Surrogate-model predictions

Cmcm HfTe5(010) on P-3m1 PdTe2(0001) by estimated r²SCAN+rVV10 → work of separation per unit area 0.3 J/m2
LaRu₂ (111)/Mg₃Sb₂ (0001) by estimated r²SCAN+rVV10 (remark: this method failed a lab check: work of separation) → work of separation per unit area 2.22 J/m2
In (101)/SmSI (0001) by estimated r²SCAN+rVV10 (remark: this method failed a lab check: work of separation) → work of separation per unit area 0.25 J/m2
Zn (101̄0)/BaZnOS (110) by estimated r²SCAN+rVV10 (remark: this method failed a lab check: work of separation) → work of separation per unit area 1.06 J/m2
Hf (0001) deposited on C49-type ZrSi₂ (001) by estimated r²SCAN+rVV10 (remark: this method has passed no lab check, and failed one on pairs that react) → interface separation energy 3.86 J/m2
P-3m1 Zr5Te6(11-20) on Im-3m Ta(110) by estimated r²SCAN+rVV10 → work of separation per unit area 2.82 J/m2
Fm-3m TiN(100) on Pm-3n V3Ge(100) by estimated r²SCAN+rVV10 → work of separation per unit area 2.77 J/m2
La₂O₂S (011̄1)/AgAlS₂ (110) by estimated r²SCAN+rVV10 → work of separation per unit area 0.72 J/m2
YAg (110)/SrSn₂As₂ (0001) by estimated r²SCAN+rVV10 → work of separation per unit area 1.31 J/m2
Nb₂Se (001)/Sr₄As₂O (001) by estimated r²SCAN+rVV10 (remark: this method failed a lab check: work of separation) → work of separation per unit area 0.76 J/m2
TaMoN (001)/RbLaSe₂ (101̄4) by estimated r²SCAN+rVV10 (remark: this method failed a lab check: work of separation) → work of separation per unit area 0.86 J/m2
Hf₃AlN (021)/SrPd₅ (101̄0) by estimated r²SCAN+rVV10 → work of separation per unit area 4.94 J/m2
Pa-3 ZnSe2(100) on F-43m CdSe(110) by estimated r²SCAN+rVV10 → work of separation per unit area 0.41 J/m2
Im-3m Ta(100) on Fm-3m Ir(100) by estimated r²SCAN+rVV10 → work of separation per unit area 6.1 J/m2
MgAg (111)/TaSi₂ (0001) by estimated r²SCAN+rVV10 → work of separation per unit area 2.46 J/m2
NbSi₂ (0001)/GaAs (100) by estimated r²SCAN+rVV10 (remark: this method failed a lab check: work of separation) → work of separation per unit area 1.78 J/m2
WO₃ (001)/CaSb₂O₆ (101̄2) by estimated r²SCAN+rVV10 → work of separation per unit area 0.7 J/m2
MnPt (001)/OsSi (110) by estimated r²SCAN+rVV10 (remark: this method failed a lab check: work of separation) → work of separation per unit area 3.91 J/m2
ZrW₂ (111)/SrCaSn (100) by estimated r²SCAN+rVV10 (remark: this method failed a lab check: work of separation) → work of separation per unit area 2.15 J/m2
Rh (111)/RhF₃ (011̄2) by estimated r²SCAN+rVV10 (remark: this method failed a lab check: work of separation) → work of separation per unit area 1.53 J/m2
Cu (111)/Li₂CN₂ (101) by estimated r²SCAN+rVV10 (remark: this method failed a lab check: work of separation) → work of separation per unit area 0.56 J/m2
KBr (100)/ScN (100) by estimated r²SCAN+rVV10 → work of separation per unit area 0.35 J/m2
CuSe₂ (010)/V₃B₂ (110) by estimated r²SCAN+rVV10 → work of separation per unit area 4.19 J/m2
Mo₂C (010)/Co₂Si (101) by estimated r²SCAN+rVV10 → work of separation per unit area 4.97 J/m2
P42/mnm SnO2(110) on Pm-3m RbCaF3(110) by estimated r²SCAN+rVV10 → work of separation per unit area 1.14 J/m2
α-W (110)/La₂Si₂O₇ (011) by estimated r²SCAN+rVV10 (remark: this method failed a lab check: work of separation) → work of separation per unit area 0.97 J/m2
As (0001)/Ti₂O (0001) by estimated r²SCAN+rVV10 → work of separation per unit area 2.67 J/m2
Sr (111) deposited on B-terminated rhombohedral MoB2-type MoB₂ (0001) by estimated r²SCAN+rVV10 (remark: this method has passed no lab check, and failed one on pairs that react) → interface separation energy 2.92 J/m2
DyCl₃ (001)/ScF₃ (100) by estimated r²SCAN+rVV10 → work of separation per unit area 0.48 J/m2
Fe₂B (001)/Nb₅Se₄ (100) by estimated r²SCAN+rVV10 → work of separation per unit area 2.1 J/m2
Sb (0001)/PaIr₃ (111) by estimated r²SCAN+rVV10 → work of separation per unit area 2.05 J/m2
NbAs (001)/TiB (210) by estimated r²SCAN+rVV10 → work of separation per unit area 4.31 J/m2